A fitted model's guesses for materials that may not exist.

cubic BaZrO$_{3}$(110) on orthorhombic CsPbBr$_{3}$(010), lattice match 2 | ML-r2SCAN+rVV10 with HSE06 band edges | hole barrier from BaZrO$_{3}$ into CsPbBr$_{3}$ -1.98 eV
amorphous Ge39Si18Te34Se9 | ML-r2SCAN+D3 (remark: a learned potential made the glass) | per-atom formation energy 0.05 eV/atom
Hf4MnRu3 (P4/mmm) | ML-DFT-r2SCAN | bulk modulus 193 GPa
Mg2Cu5Al12 (R-3m) | ML-DFT-r2SCAN | estimated energy band gap 0.00 eV